Machine-learning estimates, not calculations

We ran ML-estimated HSE06 on a tellurium–nickel defect pair (Te(Se)–Ni(i)) in 2H-WSe2 (remark: shallow levels aren't counted) and found that its (+1/0) CTL above the VBM is 0.76 eV.

We ran surrogate HSE06 on interstitial H next to interstitial Li in 4H-SiC (space group P63mc) (remark: shallow levels aren't counted) and found that its (+2/0) CTL above the VBM is 1.22 eV.

We ran estimated HSE06 on C on O's site next to Si on Al's site in rhombohedral LaAlO3 (space group R-3c) (remark: shallow levels aren't counted) and found that its (+5/+3) CTL above the VBM is 2.25 eV.

When Sb on B's site next to Si on B's site in BN (space group F-43m) is calculated with surrogate HSE06 (remark: shallow levels aren't counted), the (+1/0) CTL above the VBM is 4.83 eV.

We ran surrogate HSE06 on a hafnium–tin defect pair (HfGa–SnGa) in wurtzite GaN (remark: shallow levels aren't counted) and found that its (+2/+1) CTL above the VBM is 3.09 eV.

When a boron–boron defect pair (BZr–BZr) in baddeleyite (ZrO2) is calculated with estimated HSE06 (remark: shallow levels aren't counted), the (+2/+1) CTL above the VBM is 0.98 eV.

We ran estimated HSE06 on a magnesium–copper defect pair (Mg(Mo)–Cu(i)) in 2H-MoS2 (remark: shallow levels aren't counted) and found that its (-1/-2) CTL above the VBM is 0.62 eV.

We ran surrogate HSE06 on a boron–oxygen defect pair (B(Si)–O(i)) in α-quartz SiO2 (remark: shallow levels aren't counted) and found that its (0/-1) CTL above the VBM is 3.25 eV.

When As on Si's site next to Ta on Ge's site in zinc-blende SiGe (space group F-43m) (an ordered alloy) is calculated with ML-HSE06 (remark: shallow levels aren't counted), the (+2/+1) CTL above the VBM is 0.72 eV.

When a vacancy–cobalt defect pair (Vac(O)–Co(i)) in wurtzite BeO is calculated with surrogate HSE06 (remark: shallow levels aren't counted), the (-1/-2) CTL above the VBM is 8.01 eV.

We ran ML-HSE06 on a lanthanum–nitrogen defect pair (La(Zn)–N(i)) in sphalerite (ZnS) (remark: shallow levels aren't counted) and found that its (+2/+1) CTL above the VBM is 0.32 eV.

We ran estimated HSE06 on Cl on C's site next to Ga on C's site in C (space group Fd-3m) (remark: shallow levels aren't counted) and found that its (-1/-2) CTL above the VBM is 4.95 eV.

When a zirconium–cobalt defect pair (Zr(Ga)–Co(i)) in zinc-blende GaAs (space group F-43m, no. 216) is calculated with ML-HSE06 (remark: shallow levels aren't counted), the (+2/0) CTL above the VBM is 1.21 eV.

When N on O's site next to Nb on In's site in bixbyite In2O3 (space group Ia-3) is calculated with ML-predicted HSE06 (remark: shallow levels aren't counted), the (+3/+1) CTL above the VBM is 0.95 eV.

We ran estimated HSE06 on Sb on Sn's site next to interstitial Fe in rutile SnO2 (space group P42/mnm) (remark: shallow levels aren't counted) and found that its (+3/+2) CTL above the VBM is 1.53 eV.

When a strontium–tungsten defect pair (SrHf–WHf) in o-HfO2 (space group Pca21, no. 29) is calculated with ML-estimated HSE06 (remark: shallow levels aren't counted), the (-1/-2) CTL above the VBM is 3.91 eV.

We ran estimated HSE06 on a gallium–carbon defect pair (Ga(O)–C(i)) in alpha-Al2O3 (space group R-3c, no. 167) (remark: shallow levels aren't counted) and found that its (+5/+3) CTL above the VBM is 1.5 eV.

We ran surrogate HSE06 on a boron–hafnium defect pair (BY–HfY) in cubic Y2O3 (remark: shallow levels aren't counted) and found that its (+3/+2) CTL above the VBM is 0.38 eV.

We ran estimated HSE06 on an aluminum–hydrogen defect pair (Al(Cd)–H(i)) in cubic CdTe (remark: shallow levels aren't counted) and found that its (+2/0) CTL above the VBM is 0.85 eV.

When F on O's site next to Na on In's site in InGaZnO4 (space group P2/m) (an ordered alloy) is calculated with ML-estimated HSE06 (remark: shallow levels aren't counted), the (+1/0) CTL above the VBM is 0.32 eV.

We ran ML-HSE06 on Hf on Ca's site next to Sb on Ca's site in CaF2 (space group Fm-3m) (remark: shallow levels aren't counted) and found that its (+3/+1) CTL above the VBM is 5.6 eV.

We ran surrogate HSE06 on Ga on Si's site next to H on Si's site in diamond cubic Si (space group Fd-3m) (remark: shallow levels aren't counted) and found that its (-1/-2) CTL above the VBM is 0.32 eV.

We ran ML-estimated HSE06 on an arsenic–arsenic defect pair (AsZr–AsZr) in HfZrO4 (space group Pc, no. 7) (an ordered alloy) (remark: shallow levels aren't counted) and found that its (-4/-6) CTL above the VBM is 5.11 eV.

When a chlorine–manganese defect pair (Cl(N)–Mn(i)) in wurtzite AlN is calculated with ML-predicted HSE06 (remark: shallow levels aren't counted), the (0/-1) CTL above the VBM is 5.45 eV.